Machine-learning estimates, not calculations

monoclinic HfO2, cadmium-sodium pair (Cd_Hf–Na_i) | ML-HSE06 | binding energy (positive if they attract) (between neutral defects) 5.14 eV
Ge, silicon-beryllium pair (Si_Ge–Be_i) | estimated HSE06 | binding energy (positive if they attract) (Fermi level at the conduction band's bottom) 0.26 eV
2H-WSe2 (P63/mmc), nitrogen-sodium pair (N_Se–Na_i) | ML-estimated HSE06 | binding energy (positive if they attract) (Fermi level at the valence band's top) 0.24 eV
ZnSe, aluminum-potassium pair (Al_Zn–K_i) | ML-estimated HSE06 | binding energy (positive if they attract) (between neutral defects) -0.35 eV